Surrogate-model predictions

When the Au (111) [Fm-3m]/ZrSiS (001) [P4/nmm] interface is calculated with estimated r²SCAN+rVV10, the work of separation is 0.86 J/m².
We ran estimated r²SCAN+rVV10 on the CoSi2 (111) [Fm-3m]/Ca3VN3 (010) [Cmcm] interface (remark: this method failed a lab check: work of separation) and found that its work of separation is 1.43 J/m².
We ran estimated r²SCAN+rVV10 on the YPt2 (100) [Fd-3m]/ZrSi2 (010) [Cmcm] interface and found that its work of separation is 3.73 J/m².
When the Ti (10-11) [P63/mmc]/YRh2 (110) [Fd-3m] interface is calculated with estimated r²SCAN+rVV10, the work of separation is 4.79 J/m².
When the Sb2Te (0001) [P-3m1]/Zr3Al3C5 (0001) [P63/mmc] interface is calculated with estimated r²SCAN+rVV10, the work of separation is 1.33 J/m².
When Pnma Cr3C2(001) on Fm-3m MgSe(100) is calculated with estimated r²SCAN+rVV10 (remark: this method failed a lab check: work of separation), the work of separation is 1.68 J/m².
When the In (110) [I4/mmm]/Ag (110) [Fm-3m] interface is calculated with estimated r²SCAN+rVV10, the work of separation is 1.75 J/m².
When P42/mnm TaO2(101) on I4/m Hf5Te4(110) is calculated with estimated r²SCAN+rVV10, the work of separation is 1.26 J/m².
When the Tm (10-11) [P63/mmc]/MoS2 (0001) [P63/mmc] interface is calculated with estimated r²SCAN+rVV10 (remark: this method failed a lab check: work of separation), the work of separation is 2 J/m².
We ran estimated r²SCAN+rVV10 on Pa-3 MgSe2(100) on P4/nmm PrOI(001) and found that its work of separation is 0.21 J/m².
We ran estimated r²SCAN+rVV10 on the MoN (11-20) [P63mc]/SrHg (111) [Pm-3m] interface and found that its work of separation is 2.19 J/m².
We ran estimated r²SCAN+rVV10 on the HfH2 (101) [I4/mmm]/NbB2 (10-11) [P6/mmm] interface and found that its work of separation is 2.98 J/m².
When R-3m RbNdS2(0001) on R-3c Cr2O3(0001) is calculated with estimated r²SCAN+rVV10, the work of separation is 0.61 J/m².
We ran estimated r²SCAN+rVV10 on I4/mcm Zr2Ni(110) on R-3c ScBO3(10-11) (remark: this method failed a lab check: work of separation) and found that its work of separation is 1.19 J/m².
When the AlF3 (0001) [R-3c]/KSmS2 (0001) [R-3m] interface is calculated with estimated r²SCAN+rVV10, the work of separation is 0.34 J/m².
When P-4m2 InGaSb2(100) [zincblende (110)] on Imma Zn2SnO4(100) [spinel (110)] is calculated with estimated r²SCAN+rVV10, the work of separation is 1.24 J/m².
When the La (111) [Fm-3m]/Mo5Si3 (110) [I4/mcm] interface is calculated with estimated r²SCAN+rVV10, the work of separation is 3.05 J/m².
When the CoSi (110) [P213]/ZrW2 (110) [Fd-3m] interface is calculated with estimated r²SCAN+rVV10, the work of separation is 4.87 J/m².
We ran estimated r²SCAN+rVV10 on the Rh2P (111) [Fm-3m]/Ni2In3 (10-10) [P-3m1] interface and found that its work of separation is 2.56 J/m².
When the Sr3GeO (010) [Pnma]/Ba2OTe (001) [P4/nmm] interface is calculated with estimated r²SCAN+rVV10, the work of separation is 0.67 J/m².
When Pm-3m LaZn(111) on P63mc GaN(10-10) is calculated with estimated r²SCAN+rVV10 (remark: this method failed a lab check: work of separation), the work of separation is 2.18 J/m².
We ran estimated r²SCAN+rVV10 on the HfRu (100) [Pm-3m]/SrMg2Sb2 (0001) [P-3m1] interface (remark: this method failed a lab check: work of separation) and found that its work of separation is 2.45 J/m².
When the Pt6Si5 (001) [P21/m]/PrCd (111) [Pm-3m] interface is calculated with estimated r²SCAN+rVV10, the work of separation is 3.05 J/m².
When the ScRh3 (100) [Pm-3m]/Nb (110) [Im-3m] interface is calculated with estimated r²SCAN+rVV10, the work of separation is 5.84 J/m².
We ran estimated r²SCAN+rVV10 on the Ti3B4 (001) [Immm]/Ta2C (01-11) [P-3m1] interface and found that its work of separation is 4.05 J/m².
We ran estimated r²SCAN+rVV10 on the Ni3S2 (10-11) [R32]/CdGeAs2 (100) [I-42d] interface (remark: this method failed a lab check: work of separation) and found that its work of separation is 1.2 J/m².
When the Er2O2Se (01-11) [P-3m1]/MgCl2 (0001) [P-3m1] interface is calculated with estimated r²SCAN+rVV10, the work of separation is 0.23 J/m².
When the Cu2HgGeS4 (103) [I-42m]/GaAs (110) [F-43m] interface is calculated with estimated r²SCAN+rVV10, the work of separation is 0.7 J/m².
We ran estimated r²SCAN+rVV10 on the Ga2O3 (01-12) [R-3c]/ZrO2 (100) [Pca21] interface and found that its work of separation is 2.35 J/m².
We ran estimated r²SCAN+rVV10 on the WSi2 (101) [I4/mmm]/Nb21S8 (100) [I4/m] interface and found that its work of separation is 3.45 J/m².
When the Mo (110) [Im-3m]/TaNi3 (010) [Pmmn] interface is calculated with estimated r²SCAN+rVV10, the work of separation is 5.08 J/m².
When C2/c Li3TaO4(001) on I-42m Cu2ZnSiTe4(001) is calculated with estimated r²SCAN+rVV10, the work of separation is 0.68 J/m².